Surrogate-model predictions

According to ML-r2SCAN+rVV10, orthorhombic nickel monosilicide (001) grown on tetragonal niobium arsenide (103) has a work of separation per unit area of 2.47 J/m².